Estimates, from a fitted model

For each compound: ML-estimated formation energy [eV/atom]; ML-estimated compression modulus [GPa]; ML-estimated average atomic volume [Å³ per atom]; ML-estimated total thermal conductivity [W/(cm K)]
Na3Li6B2H6N7: -0.68, 35, 10.16, 0.0273
NbOBr3: -1.53, 16, 26.7, 0.0088
Ni2RhAl: -0.49, 190, 12.22, 0.435
Rb4Tb3Te5Br15: -1.54, 14, 35.7, 0.0052
K8H2Se3S2: -1.16, 17, 30.2, 0.0157
YTi: -0.04, 60, 24.5, 0.148
Na2TiN2: -0.90, 70, 14.05, 0.058
Rb3SnS3: -1.20, 18, 32.9, 0.0070
CaPb: -0.61, 35, 30.0, 0.323
Dy2Ni2Ga: -0.57, 90, 18.62, 0.183
Nd(DyO2)3 [#15]: -3.84, 150, 15.07, 0.0340
BaSr2ScAs3: -1.34, 44, 29.2, 0.0109
Ga2W: -0.03, 160, 15.54, 0.134
Sm3Tl: -0.33, 47, 29.6, 0.065
NaSrN [#216]: -0.36, 60, 18.58, 0.0331
As3Mo7: -0.19, 210, 15.51, 0.115